Within ML-r²SCAN+rVV10, In(101) on LaInO3(010) (orthorhombic perovskite structure) (remark: this method failed a lab check) is found to have a work of separation of 1.9 J/m².
An Oᵢ center in BiAsO₄ (P2₁/m) was studied in ML-r²SCAN with HSE06 band edges (remark: further charges may be stable), where its transition level above valence band (+1/0) equals 1.1 eV.